# Properties predicted by machine learning for possibly hypothetical materials

We ran ML-r2SCAN on Nb7Ni5Sc3 (Fm-3m, cubic) and found that its states at Fermi level is 0.87 per eV per atom.